Surrogate-model predictions for known or invented materials (not calculations):

* MnSiO (Pmn21): ML-r2SCAN meta-GGA A_U 0.59
* In₅Pt₂Zn₄ (P2/m): ML-r2SCAN meta-GGA A_U 0.51
* La2Pd8Mg (Amm2): ML-r2SCAN meta-GGA A_U 0.38
* FeMn₄Ta₅ (P4/mmm): ML-r2SCAN meta-GGA A_U 0.29
* PdRhZr (Cmcm): ML-r2SCAN meta-GGA A_U 1.16
* Ge2Nb3Mo2 (R-3m): ML-r2SCAN meta-GGA A_U 0.56
* La₅Be₂GePb (Pca2₁): ML-r2SCAN meta-GGA A_U 0.41
* CaCu2Sn2 (C2/m): ML-r2SCAN meta-GGA A_U 0.66
* Zr2V3Ir (R-3m): ML-r2SCAN meta-GGA A_U 0.147
* HfMnV4 (F222): ML-r2SCAN meta-GGA A_U 0.38
* HgMg5Ni2O8 (P4/mmm): ML-r2SCAN+U A_U 0.37
* AlZn₅Au₆ (Immm): ML-r2SCAN meta-GGA A_U 8.8
* Pb₄Zr₉O (C2/m): ML-r2SCAN meta-GGA A_U 1.02
* tetragonal TaO₅P: ML-r2SCAN meta-GGA A_U 1.15
* Na₂Ge₆SbTe₅PSe₅ (Pmm2): ML-r2SCAN+rVV10 A_U 2.01
* AlAu₄Sr (P3̄m1): ML-r2SCAN meta-GGA A_U 1.25